Estimates, from a fitted model

# ML-estimated transverse velocity [km s⁻¹]; ML-estimated Debye temperature Θ_D [kelvin]; ML-estimated formation enthalpy [eV/atom]; ML-estimated Young's modulus [GPa]
Cr0.4Nb0.6 = 2.58 370 0.00 160
Ir3N4 = 3.29 438 0.23 390
Rh3Cr = 3.53 476 -0.12 350
V1.6Mo0.4O3 = 3.67 540 -2.4 190
YKI4Cl4 = 1.23 117 -1.4 13
Zr6N5 = 4.19 547 -1.8 320
Na0.968Ca0.032Al0.98Mg0.02Si2O6 = 5.1 769 -3.2 200
Al13O2 = 4.24 505 -0.54 120
Mn0.9Eu2Zn0.1Sb2 = 1.95 197 -1.0 60
Bi2Zn3 = 1.41 158 -0.02 40
BiTaLa2O7 = 2.71 345 -3.0 150
GdCuOS = 2.55 315 -2.2 120
Be3As2 = 3.72 495 -0.28 130
MnSn2Ga3 = 2.30 271 -0.13 100
Zn2.98Y0.02Sb1.5P0.5 (#164) = 1.91 218 -0.17 54
Cd2Si0.392Ge0.098Sn0.5Bi0.01 = 1.80 198 0.00 59
Zr0.88Ti0.12 = 2.39 268 -0.06 100
ordered Al1.25In0.75O3 = 4.29 637 -2.9 260
In2NbO8Ta = 3.11 449 -2.6 190
Li0.46In1.54 = 1.34 161 -0.20 31
PbLu2O = 1.78 200 -1.9 90
YMo2 = 2.36 290 0.01 120
SrCo1.98Ni0.02N2 = 3.02 358 -0.48 130
Fe3Sb2 = 2.20 275 -0.04 100
Ho4.57RhMg0.43 = 1.75 185 -0.44 63
Er3P3Pb6Br4O16 = 2.02 250 -2.3 70
Si2Mn = 4.84 729 -0.28 290
Zr0.06Er0.94 = 1.78 184 -0.07 67
CoLaSb = 2.14 247 -0.76 90
SnCl4 (#205) = 1.35 134 -1.1 11
Zn0.8Cd0.2TiNi2Sb2 = 2.60 315 -0.49 130
Zn4NaP3 = 2.61 311 -0.39 71